Rough figures, taken from calculations and perturbed at random

At the approximate DFT-HSE06 level, C replacing O adjacent to C replacing O (C_O–C_O) in m-hafnium dioxide (remark: C_O–C_O(+4) has rearranged away from the named sites; a level of C_O–C_O may be missing) shows a transition level above valence band (+4/+2) of 1.47 eV.
At the approximate DFT-HSE06 level, S replacing O adjacent to H in an interstitial position (S_O–H_i) in low quartz (silicon(IV) oxide) (remark: the host may rearrange around S_O–H_i(+2)) shows a transition level above valence band (+2/+1) of -0.02 eV.